Machine-learning estimates, not calculations

| Crystal | Symmetry | System | Theory | Remark | Result |
|---|---|---|---|---|---|
| m-ZrO2 | - | As_O-Ge_Zr complex | ML-predicted HSE06 | shallow levels aren't counted | thermodynamic +3/+1 level above the valence band 2.41 eV |
| α-Al2O3 | - | interstitial Cu next to interstitial Mn | ML-estimated HSE06 | shallow levels aren't counted | -1/-2 charge-state transition energy above the VBM 7.72 eV |
| wurtzite GaN | - | substitutional Be on the Ga site and the N interstitial side by side | ML-predicted HSE06 | - | binding energy (positive if they attract) (between neutral defects) 3.18 eV |
| 4H-SiC | - | Co on Si's site next to Ga on Si's site | ML-estimated HSE06 | shallow levels aren't counted | transition level above valence band (-1/-2) 1.75 eV |
| polar orthorhombic HfO2 | - | Cu on the Hf sublattice adjacent to the H interstitial | estimated HSE06 | - | binding energy with pair and constituents neutral 5.49 eV |
| anatase TiO2 | - | Na on Ti's site next to interstitial C | ML-predicted HSE06 | - | binding energy when E_F lies at the conduction band's bottom 0.57 eV |
| bulk hexagonal BN | - | Al on B's site next to La on B's site | surrogate HSE06 | - | binding energy (positive if they attract) (Al_B(-2) + La_B(0) → Al_B–La_B(-2)) 1.11 eV |
| silicon | - | palladium on the silicon site beside substitutional aluminum on the silicon sublattice | estimated HSE06 | shallow levels aren't counted | 0/-1 ionization level above the VBM 0.69 eV |
| CuAu-type InGaAs2 | - | single In vacancy adjacent to the Ca-on-Ga substitution, an ordered alloy | ML-predicted HSE06 | shallow levels aren't counted | -1/-2 level, VBM-referenced 0.51 eV |
| HfZrO4 | - | Fe atom at an interstitial site with charge +4, ordered ferroelectric | estimated r2SCAN | - | migration energy 2.4 eV |
| zinc-blende AlAs | - | Li on Al's site next to S on As's site | ML-HSE06 | shallow levels aren't counted | 0/-1 level relative to the VBM 0.38 eV |
| zinc-blende GaAs | - | Se_As substitution next to interstitial K | ML-HSE06 | - | binding energy of the neutral pair -0.07 eV |
| β-Ga2O3 | - | complex of substitutional Fe on the Ga sublattice and a Si atom occupying a Ga site | ML-estimated HSE06 | - | binding energy associated with Fe_Ga(+1) + Si_Ga(+1) → Fe_Ga–Si_Ga(+2) -0.23 eV |
| wurtzite AlN | - | 1NN complex of the O-on-N substitution with one Mn atom in place of a host Al atom | surrogate HSE06 | - | Fermi-level-dependent binding energy at the conduction band's bottom 0.43 eV |
| hafnon (HfSiO4) | - | In replacing a Hf atom next to Ta on the Si site | surrogate HSE06 | - | neutral complex dissociation energy 5.66 eV |
| diamond | - | interstitial Zn atoms in charge state 0 | surrogate r2SCAN | - | diffusion barrier 2.31 eV |
| β-Si3N4 | - | first-neighbour pair formed by Ag on the Si sublattice and one Br atom in place of a host N atom | ML-estimated HSE06 | - | binding energy of the -2 complex 3.09 eV |
| rutile GeO2 | - | nearest-neighbor pair of a Cr interstitial and a vacant O site | estimated HSE06 | - | energy lowering upon pairing, v_O(+2) + Cr_i(+2) → v_O–Cr_i(+4) -0.87 eV |
| quartz (SiO2) | P3221 | C_O-Li_i complex | estimated HSE06 | shallow levels aren't counted | (0/-1) level measured from the valence band maximum 4.35 eV |
| zinc-blende SiGe | F-43m | complex of substitutional F on the Ge sublattice and a Na atom at an interstitial site, an ordered alloy | surrogate HSE06 | shallow levels aren't counted | transition level above valence band (-1/-2) 1.07 eV |
| Sc2O3 | - | interstitial W with charge +3, bixbyite | ML-r2SCAN | - | hopping barrier for long-range diffusion 2.24 eV |
| Si2N2O | Cmc21 | As_N-Sn_Si pair | ML-estimated HSE06 | shallow levels aren't counted | charge transition level (+2/+1) below the conduction band minimum 6.12 eV |